A fitted model's guesses for real and hypothetical materials (not calculations):

ML-r²SCAN+rVV10 with HSE06 band edges predicts that the rhombohedral GeSb2Te4(0001)/trigonal MgAl2C2(0001) heterojunction has a valence band offset Ev(GeSb2Te4) − Ev(MgAl2C2) of -0.1 eV.

ML-HSE predicts that Be2SiGeP4 (No. 6) has an estimated band gap of 0.6 eV.

ML-r²SCAN gives TaBa2TlO6(0001) (No. 166) an E_vac − E_VBM of 4.4 eV.

ML-r²SCAN predicts that ordered Hf0.0625Ti0.9375N (No. 229) has a room-temperature resistivity of 23 uOhm cm.

ML-r²SCAN predicts that ScNi3CuB (P6/mmm) has a shear elastic modulus of 78 GPa.

ML-r²SCAN+rVV10 with HSE06 band edges gives the orthorhombic Na2S5(011)/cubic BaF2(111) heterojunction a valence band offset Ev(Na2S5) − Ev(BaF2) of 3.9 eV.

an ML model of the study of adsorption in HSE06 (starting from r²SCAN's structures) gives a (10-11) slab of NbP (niobium phosphide) (No. 187) an adsorption energy E_ads of H at the HSE06 level of -1.0 eV.

ML-r²SCAN predicts that Li in W at 600 K has a ΔG_seg at grain boundaries of -0.8 eV.

ML-HSE gives amorphous Ge86Ta14 oxynitride with 7% N (remark: a learned potential made the glass) an estimated band gap including tail states of 4.2 eV.

ML-r²SCAN predicts that Pd4BaGe6 (No. 123) has an estimated band gap of 0.0 eV.

ML-r²SCAN+rVV10 with HSE06 band edges predicts that the tetragonal MgF2(101)/cubic SiGe(110) heterojunction has a valence band offset Ev(MgF2) − Ev(SiGe) of -6.5 eV.

ML-G0W0 with spin-orbit coupling predicts that K9Hg5TlSe5 (P1) has an estimated band gap of 2.3 eV.

ML-r²SCAN+rVV10 gives a cubic Fe3O4(111)/rhombohedral CaPtF6(01-12) junction (remark: this method failed a lab check) a work of separation of 1.6 J/m^2.

ML-r²SCAN+rVV10 gives a-Hf0.52Si0.34La0.14Ox (remark: a learned potential made the glass) a mass per unit volume of 6.5 g cm⁻³.

ML-r²SCAN gives PGa5 (I4/mcm) a shear elastic modulus of 34 GPa.

ML-r²SCAN+rVV10 gives SnAg2BaS4 (No. 2) an average LTC at 300 K excluding isotope scattering, from r2SCAN Boltzmann transport calculations of 0.6 W m⁻¹ K⁻¹.

ML-r²SCAN gives Ga2Cu2Se3S (No. 5) an electron band mass of 0.11 mₑ.

ML-r²SCAN+rVV10 predicts that ZnHg2Tl2Se4 (No. 15) has a B0 of 28 GPa.

ML-r²SCAN predicts that Po2Au3F5 (Fm-3m) has a B0 of 60 GPa.

ML-HSE06 with spin–orbit coupling predicts that In0.0625Ga0.9375As/Cd0.125Mg0.875S0.9375Se0.0625 grown on GaAs0.625P0.375(001) (remark: this method failed a lab check) has a valence band offset Ev(In0.0625Ga0.9375As) − Ev(Cd0.125Mg0.875S0.9375Se0.0625) of 2.3 eV.

ML-r²SCAN predicts that Ni6Ge3Hf2 (No. 162) has an enthalpy of formation of -0.5 eV per atom.

ML-HSE06 with spin–orbit coupling predicts that In0.5Ga0.5As/Al0.5In0.5P grown on InAs0.9375Sb0.0625(001) (remark: this method failed a lab check) has a valence band offset Ev(In0.5Ga0.5As) − Ev(Al0.5In0.5P) of 0.5 eV.

ML-r²SCAN+rVV10 predicts that AgCsBr2 (No. 63) has an electron band mass of 0.3 mₑ.

ML-r²SCAN+rVV10 predicts that Zr2BaNa2Se6 (No. 14) has a mh of 0.7 mₑ.